Values estimated by a neural network for known or invented materials (not simulated directly)

Compound; Theory; Result
cubic GaN(100)/zinc-blende BN(110) interface; ML-r2SCAN+rVV10 with HSE06 band edges; valence band offset ΔE_v (positive if lower in BN) 0.13 eV
single-layer arsenene/HfTe2 interface; ML-r2SCAN+rVV10; energy per unit area to separate the interface into unrelaxed slabs 0.22 J m⁻²